ML estimates for possibly hypothetical materials

[an ML model of a dielectric-dependent hybrid with spin–orbit coupling] BaGe0.5Ti0.5O3–SrTi0.75Zr0.25O3 heterointerface, coherently strained to (001)-oriented PrScO3 (remark: this method failed a lab check): conduction band offset of SrZr0.25Ti0.75O3 with respect to BaTi0.5Ge0.5O3 = -0.5 eV
[ML-HSE06 with spin–orbit coupling] Mg0.5625Zn0.4375Te–AlSb0.75As0.25 heterointerface, coherently strained to (110)-oriented In0.375Al0.625Sb (remark: this method failed a lab check): conduction band offset of AlAs0.25Sb0.75 with respect to Zn0.4375Mg0.5625Te = -0.4 eV
[ML-DD-RSH-CAM] SrBiF7 in P21/m, monoclinic, point defect Ho_Bi (remark: further charges may be stable; 4f levels left out): (0/+1) CTL above the VBM = 2.7 eV
[ML-r2SCAN] Mo7Se20 in P3, trigonal (remark: without LO-TO splitting): highest-frequency Γ mode without LO–TO splitting = 360 1/cm
[an ML model of the study of adsorption in HSE06 (starting from r2SCAN's structures)] TiMnCoPt in Pmmm, (110) surface: F adsorption energy (HSE06) = -1.7 eV
[ML-HSE06] Sr2GaGeN in P21/m, monoclinic, point defect Ce_Sr (remark: further charges may be stable): (0/+1) CTL above the VBM = 0.4 eV
[ML-r2SCAN+rVV10 with HSE06 band edges] Cu (001) bonded to BaWO4 (001) (scheelite type): Schottky barrier to the conduction band = 1.9 eV
[ML-r2SCAN+rVV10] monolayer Bi2Te3 on TaN(110): unrelaxed work of separation W_sep = 2.7 J/m^2
[ML-r2SCAN] PbSiO3 in I4/m, (110) surface: ionization potential (IP) = 5.4 eV
[ML-r2SCAN] Sr2Np2O5 in Cmcm, orthorhombic: formation energy = -3.2 eV/atom
[ML-PBEsol] Ti2Rh2H in Cmce, orthorhombic, (221) slab: vacuum work function = 4.3 eV
[ML-HSE06 with spin–orbit coupling] AlSb–InP0.875As0.125 heterointerface, coherently strained to (001)-oriented In0.3125Ga0.6875Sb (remark: this method failed a lab check): valence band offset of AlSb with respect to InAs0.125P0.875 = 0.2 eV
[ML-r2SCAN] Ti3Pt2O in C2/m, (10-1) surface: vacuum work function = 3.9 eV
[ML-r2SCAN] ThNiSn in Pnma, orthorhombic, (100) slab: vacuum work function = 2.7 eV
[ML-r2SCAN with HSE06 band edges] CaMg(TiO3)2 in R-3, rhombohedral, point defect V_Mg, in the growth regime where the defect forms most readily (remark: further charges may be stable): formation energy (E_F = E_g/2) = 1.7 eV
[ML-r2SCAN] NiNb7V7AsO32 in P1, triclinic: bulk modulus = 197 GPa
[ML-HSE06] Y2ZnS4 in Fd-3m, cubic, (211) slab, from the bulk band edges: ionization potential (IP) = 6.0 eV
[ML-r2SCAN] CaAuSi in P213, (100) surface: vacuum work function = 3.5 eV
[ML-r2SCAN+rVV10 with HSE06 band edges] GdTaO4 (11-1) [P2/c]/SrSb2O6 (11-20) [P-31m] stack (remark: 4f levels left out): valence band offset of GdTaO4 with respect to SrSb2O6 = 0.7 eV
[ML-r2SCAN] crystalline Mg3ScN4 on amorphous Al2O3 (remark: a learned potential made the glass; this method failed a lab check): effective work function (EWF) = 3.6 eV
[ML-PBE0] ScIn7O12 in C2/c, monoclinic: low-frequency dielectric constant = 12
[ML-r2SCAN] Ba2Hf3SiN2 in R-3m, rhombohedral, (0001) slab: surface energy σ = 0.3 J/m^2
[ML-r2SCAN+rVV10] ReF5 in I4/m: formation energy = -2.3 eV/atom
[ML-r2SCAN+rVV10] P4/nmm AgLaOS(001) on P-3m1 MgBr2(0001) (remark: this method failed a lab check): separation work = 0.4 J/m^2
[ML-r2SCAN] ZnGa4As4Te in R3m, rhombohedral: low-frequency dielectric constant = 14
[ML-HSE06] Rb2NaNiF6 in P3m1, (10-10) surface, from the bulk band edges: ionization potential (IP) = 6.9 eV
[ML-r2SCAN] Pr2IrPt3 in R-3m, rhombohedral: bulk modulus = 172 GPa
[ML-r2SCAN+rVV10] bilayer LaOI (remark: this method failed a lab check): interfacial work of separation = 0.26 J/m^2
[ML-r2SCAN] Cu alloyed with Ge (T = 450 K): grain boundary segregation free energy = -0.4 eV
[an ML model of the study of adsorption in HSE06+D4 (starting from r2SCAN's structures)] C12H14CaN8 in P21/c, monoclinic, (100) slab: ΔE_ads(CH3) at the HSE06-D4 level = 1.6 eV
[ML-r2SCAN+rVV10] MnTe4MoH2F2 in Cm, monoclinic, neutral point defect V_Te, in the tellurium-rich limit: energy of formation = 1.2 eV
[ML-PBEsol with spin–orbit coupling] Th5Ge3 in P63/mcm, hexagonal: intrinsic resistivity at 300 K = 65 micro-ohm cm